These calculated values have been blurred a little, so none is exact.

Applied to ZrPt3 on Ge(110) (remark: this method failed its lab check), approximate r2SCAN with HSE06 band edges gives the hole injection barrier as 0.0 eV.
Entry for largely disordered NbTl on amorphous Al2O3 with 4.5 O/nm² between them (remark: a learned potential made the glass; doubtful): approximate r2SCAN with HSE06 band edges hole injection barrier = 3.9 eV.
Approximate r2SCAN+rVV10 with HSE06 band edges puts the hole injection barrier for Fm-3m LaSe(100) on R-3m SnSb2Te4(0001) (remark: this method failed a lab check: a barrier's change between two metals on one substrate) at about 0.31 eV.
The approximate r2SCAN+rVV10 with HSE06 band edges value of the hole injection barrier for a La10Si8O3(10-10)/trigonal SiO2(10-10) stack (remark: this method failed a lab check: a barrier's change between two metals on one substrate) is about 5.01 eV.
The approximate r2SCAN with hybrid band edges data give the valence band offset (4H-SiC relative to Hf0.7Sn0.3O1.71N0.19) for a-Hf0.7Sn0.3O1.71N0.19 on 4H-SiC (remark: a learned potential made the glass) as 1.5 eV.
The approximate r2SCAN with HSE06 band edges number for the hole injection barrier of a TiIr/AlN(0001) Schottky contact (remark: this method failed its lab check) is about 2.47 eV.
At the approximate r2SCAN with HSE06 band edges level, the hole injection barrier for TaSi2 on ZnSe(110) (remark: this method failed a lab check: a barrier's change between two contacts on one III–V crystal; this method failed a lab check: a barrier's change between two nitrides or other such compounds on Si or Ge) is 1.44 eV.
Within approximate r2SCAN+rVV10 with HSE06 band edges, the hole injection barrier for P6/mmm LaGa2(0001) on P21 HfZrO4(001) [ferroelectric hafnia (100)] (remark: this method failed a lab check: a barrier's change between two metals on one substrate) comes to about 4.6 eV.
We consider VRh on ZnS(001) (remark: this method failed its lab check), for which the approximate r2SCAN with HSE06 band edges hole injection barrier is 3.12 eV.
